Surrogate-model predictions

Within ML-HSE06, Cl on C's site next to F on C's site in 4H-SiC (remark: shallow levels aren't counted) is found to have a transition level above valence band (+1/0) of 2.46 eV.